Estimated by a model fitted to DFT

film of Mo (110) (Im-3m) on NaI (110) (Fm-3m) / ML-r2SCAN+rVV10 (remark: this method failed a lab check: work of separation) / work of separation 0.85 J/m²
film of Sc5Ge3 (0001) (P6_3/mcm) on NiGe (101) (Pnma) / ML-r2SCAN+rVV10 / work of separation 2.92 J/m²
P-3m1 TiTe2(0001) on P42/mnm TiO2(100) / ML-r2SCAN+rVV10 (remark: this method failed a lab check: work of separation) / work of separation 0.22 J/m²
film of NbGa3 (112) (I4/mmm) on LaAlO3 (11-20) (R-3c) / ML-r2SCAN+rVV10 (remark: this method failed a lab check: work of separation) / work of separation 1.21 J/m²
film of Al2TiO5 (010) (Cmcm) on KMgF3 (110) (Pm-3m) / ML-r2SCAN+rVV10 / work of separation 1.2 J/m²
film of Ru (0001) (P6_3/mmc) on CuAl2 (101) (I4/mcm) / ML-r2SCAN+rVV10 / work of separation 4.18 J/m²
film of Ho2O2Se (0001) (P-3m1) on MnPS3 (001) (C2/m) / ML-r2SCAN+rVV10 / work of separation 0.36 J/m²
film of IrO2 (100) (P4_2/mnm) on PaN (100) (Fm-3m) / ML-r2SCAN+rVV10 / work of separation 5.23 J/m²
film of Ru7B3 (0001) (P6_3mc) on NbSb2 (10-1) (C2/m) / ML-r2SCAN+rVV10 / work of separation 2.87 J/m²
film of SrTe (100) (Fm-3m) on Ca2SnO4 (010) (Pbam) / ML-r2SCAN+rVV10 / work of separation 0.87 J/m²
P63/mmc Os(0001) on P42/n Ag4SiO4(110) / ML-r2SCAN+rVV10 (remark: this method failed a lab check: work of separation) / work of separation 2.25 J/m²
film of ZrRu (100) (Pm-3m) on GeF2 (011) (P2_12_12_1) / ML-r2SCAN+rVV10 (remark: this method failed a lab check: work of separation) / work of separation 3.01 J/m²
film of YNi2 (111) (Fd-3m) on TaB2 (10-11) (P6/mmm) / ML-r2SCAN+rVV10 / work of separation 3.31 J/m²
film of Os (0001) (P6_3/mmc) on NdTe (100) (Fm-3m) / ML-r2SCAN+rVV10 / work of separation 2.5 J/m²
film of ZnF2 (101) (P4_2/mnm) on CaMgC2O6 (10-11) (R-3) / ML-r2SCAN+rVV10 / work of separation 0.8 J/m²
Rh (001) on Ta-terminated Ta2B (001) / ML-r2SCAN+rVV10 (remark: this method has passed no lab check, and failed one on pairs that react) / work of separation 6.15 J/m²